Estimated by a model fitted to DFT

ML-predicted r2SCAN+rVV10 run on Pa-3 RuSe2(100) on P-3m1 Ba3MgNb2O9(10-12) finished: work of separation W_sep = 0.8 J m⁻²
ML-predicted r2SCAN+rVV10 run on Ta4AlC3(0001) [P6_3/mmc]/SrPd5(10-10) [P6/mmm] stack finished: work of separation W_sep = 4.66 J m⁻²
ML-predicted r2SCAN+rVV10 run on Ca3SnO(110) [Pm-3m]/CaWO4(101) [I4_1/a] stack finished: work of separation W_sep = 0.92 J m⁻²
ML-predicted r2SCAN+rVV10 run on LaRh2(100) [Fd-3m]/Co(10-10) [P6_3/mmc] stack finished: work of separation W_sep = 3.21 J m⁻²
ML-predicted r2SCAN+rVV10 run on Li2Te(111) [Fm-3m]/BeTe(100) [F-43m] stack finished: work of separation W_sep = 0.5 J m⁻²
ML-predicted r2SCAN+rVV10 run on Fd-3m Si(111) on P212121 Ag2SiO3(010) finished: work of separation W_sep = 2.59 J m⁻²
ML-predicted r2SCAN+rVV10 run on Sr3SiO5(100) [P4/ncc]/AlInN2(110) [Pmc2_1] [wurtzite (10-10)] stack finished: work of separation W_sep = 1.56 J m⁻²
ML-predicted r2SCAN+rVV10 run on Ti(0001)–HfSiO4(100) interface (remark: this method failed a lab check: a work of adhesion's change between two substrates) finished: work of separation W_sep = 1.95 J m⁻²
ML-predicted r2SCAN+rVV10 run on Ba3SnO(100) [Pm-3m]/TaIr3(100) [Pm-3m] stack finished: work of separation W_sep = 2.79 J m⁻²
ML-predicted r2SCAN+rVV10 run on PdGa(110) [P2_13]/BaSe(100) [Fm-3m] stack (remark: this method failed a lab check: work of separation) finished: work of separation W_sep = 0.9 J m⁻²
ML-predicted r2SCAN+rVV10 run on AgCd2GaS4(100) [Pmn2_1]/Ba2ZnAs2(010) [Ibam] stack finished: work of separation W_sep = 1.06 J m⁻²
ML-predicted r2SCAN+rVV10 run on Mg(0001) [P6_3/mmc]/Ru2Si(100) [Pnma] stack finished: work of separation W_sep = 3.38 J m⁻²
ML-predicted r2SCAN+rVV10 run on Mg(0001)–MoSi2(110) interface (remark: this method has passed no lab check, and failed one on pairs that react) finished: work of separation W_sep = 1.96 J m⁻²
ML-predicted r2SCAN+rVV10 run on TaP(001) [I4_1md]/NbGe2(10-10) [P6_222] stack finished: work of separation W_sep = 4.27 J m⁻²
ML-predicted r2SCAN+rVV10 run on ErAs(100) [Fm-3m]/NdS2(010) [P2_1/c] stack (remark: this method failed a lab check: work of separation) finished: work of separation W_sep = 0.88 J m⁻²
ML-predicted r2SCAN+rVV10 run on CuSe2(010) [Pnnm]/NbAs(001) [I4_1md] stack finished: work of separation W_sep = 2.73 J m⁻²